A fitted model's guesses for known or invented materials (not first-principles results).

ML-DFT-r2SCAN run on La6MgNi2 (Immm) finished: product of resistivity and mean free path = 31 ×10⁻¹⁶ Ω m²
ML-DFT-r2SCAN run on Ca2YZn2 (R-3m) finished: product of resistivity and mean free path = 21 ×10⁻¹⁶ Ω m²
ML-DFT-r2SCAN run on Al5Au2In4 (Pbam) finished: product of resistivity and mean free path = 14 ×10⁻¹⁶ Ω m²
ML-DFT-r2SCAN run on Cu2ScZr (Cmmm) finished: product of resistivity and mean free path = 13 ×10⁻¹⁶ Ω m²
ML-r²SCAN+rVV10 run on Ba2SSc2Te2 (I4/mmm) finished: product of resistivity and mean free path = 30 ×10⁻¹⁶ Ω m²
ML-DFT-r2SCAN run on Ga2Pt2Ti (Pmmn) finished: product of resistivity and mean free path = 18 ×10⁻¹⁶ Ω m²
ML-DFT-r2SCAN run on CaCo9La2 (R-3m) finished: product of resistivity and mean free path = 21 ×10⁻¹⁶ Ω m²
ML-DFT-r2SCAN run on VNb3 (Immm) finished: product of resistivity and mean free path = 7 ×10⁻¹⁶ Ω m²
ML-DFT-r2SCAN run on Sr4Zr7Cu35NiAu29 (R-3m) finished: product of resistivity and mean free path = 19 ×10⁻¹⁶ Ω m²
ML-DFT-r2SCAN run on Zr3Sc3Zn18Co4 (P63/mmc) finished: product of resistivity and mean free path = 25 ×10⁻¹⁶ Ω m²
ML-DFT-r2SCAN run on Fe4NbP2 (P4_2/mnm) finished: product of resistivity and mean free path = 17 ×10⁻¹⁶ Ω m²
ML-DFT-r2SCAN run on Ge2Ru3 (Pnma) finished: product of resistivity and mean free path = 19 ×10⁻¹⁶ Ω m²
ML-DFT-r2SCAN run on Al3CuTi4 (Pmma) finished: product of resistivity and mean free path = 22 ×10⁻¹⁶ Ω m²
ML-DFT-r2SCAN run on In5Mg3 (Cmmm) finished: product of resistivity and mean free path = 10 ×10⁻¹⁶ Ω m²
ML-DFT-r2SCAN run on Ca4Ga12PdPt3 (P-6m2) finished: product of resistivity and mean free path = 18 ×10⁻¹⁶ Ω m²
ML-DFT-r2SCAN run on AgAu7Ba6In4 (P6_3/mmc) finished: product of resistivity and mean free path = 31 ×10⁻¹⁶ Ω m²
ML-DFT-r2SCAN run on Ga2La2Pt4RhSn (P-4m2) finished: product of resistivity and mean free path = 16 ×10⁻¹⁶ Ω m²
ML-DFT-r2SCAN run on Co2PdSn3Y3 (P-62m) finished: product of resistivity and mean free path = 30 ×10⁻¹⁶ Ω m²
ML-DFT-r2SCAN run on In3Nb3Pd2Rh3 (P6_3/mmc) finished: product of resistivity and mean free path = 23 ×10⁻¹⁶ Ω m²
ML-DFT-r2SCAN run on YMn4Ga8 (I4/mmm) finished: product of resistivity and mean free path = 22 ×10⁻¹⁶ Ω m²
ML-DFT-r2SCAN run on Mn2Pt15Y2 (R-3m) finished: product of resistivity and mean free path = 15 ×10⁻¹⁶ Ω m²
ML-r²SCAN+rVV10 run on GaGeTe4 (I-4) finished: product of resistivity and mean free path = 25 ×10⁻¹⁶ Ω m²
ML-DFT-r2SCAN run on Cu5Hf18Ru5Sc12 (Fmm2) finished: product of resistivity and mean free path = 28 ×10⁻¹⁶ Ω m²
ML-DFT-r2SCAN run on Ca6Co4Pd15RhSr39 (P4/mmm) finished: product of resistivity and mean free path = 61 ×10⁻¹⁶ Ω m²